Estimates, from a fitted model

We take the ML-estimated C11 of Ag<sub>0.9</sub>Au<sub>0.1</sub> to be 144 GPa.